Estimates for ideal, clean interfaces

Within ML-predicted r²SCAN+rVV10, P-43m Cu3VS4(100) on I4/mmm Ca4Bi2O(001) is found to have a work of separation per unit area of 1 J/m^2.
Within ML-predicted r²SCAN+rVV10, tetragonal HfSiS(001) on a trirutile-type Bi2MgO6(100) substrate (remark: this method failed a lab check: work of separation) is found to have a work of separation per unit area of 1.44 J/m^2.